Output of a DFT surrogate for real and hypothetical materials (not first-principles results)

LaGaSi2 (P-3m1, trigonal) / ML-r²SCAN / estimated bandgap energy: 0.0 eV
KNbO3–BiSc0.75Ga0.25O3 heterointerface, strained to KNbO3 (001) / an ML model of a dielectric-dependent hybrid with spin–orbit coupling (remark: this method failed a lab check) / CBM of BiGa0.25Sc0.75O3 relative to KNbO3: 1.3 eV
GaP0.3125As0.6875–In0.5Al0.5As0.625P0.375 heterointerface, strained to InP (110) / ML-HSE06 with spin–orbit coupling (remark: this method failed a lab check) / CBM of In0.5Al0.5As0.625P0.375 relative to GaAs0.6875P0.3125: 0.5 eV
Al20.8Ga20O55N4.1 glass / ML-r²SCAN (remark: a learned potential made the glass) / estimated Eg including tail states: 3.1 eV
amorphous Sb17S20Te37Se26 / ML-r2SCAN with HSE06's shift (remark: a learned potential made the glass; this method failed a lab check) / estimated Tauc gap: 0.8 eV
Hf6Si2Pd6WAu9 (C2/m, monoclinic) / ML-r²SCAN / estimated bandgap energy: 0.0 eV
Y6CdTcTi8O28 (P1), (1-10) surface / ML-r²SCAN / surface energy σ: 1.2 J m⁻²
amorphous La55As36Sc9 oxide / ML-r²SCAN (remark: a learned potential made the glass) / estimated Eg including tail states: 3.9 eV
YPdSb (F-43m), interstitial H / ML-HSE06 (remark: further charges may be stable) / ε(0/1-) − Ev: 0.1 eV
Sm2CuAl (P4/mmm, tetragonal), (110)-oriented surface / ML-r2SCAN+rVV10 / vacuum work function: 3.4 eV
ML GaS on an Ag(111) electrode / ML-r2SCAN+rVV10 / unrelaxed separation energy per unit area: 0.4 J m⁻²
PrPt2(100) (Fd-3m) on AlP(110) (F-43m) / ML-r2SCAN+rVV10 (remark: this method failed a lab check) / interfacial work of separation: 2.0 J m⁻²